SiGe (001) covered by PdGe | ML-r2SCAN with HSE06 band edges (remark: this method failed a lab check) | electron injection barrier 0.8 eV
amorphous Al₂Ba₂O₅/InAs heterojunction | ML-r2SCAN with hybrid band edges (remark: a learned potential made the glass; this method failed a lab check) | conduction band discontinuity (insulator relative to the semiconductor) 3.3 eV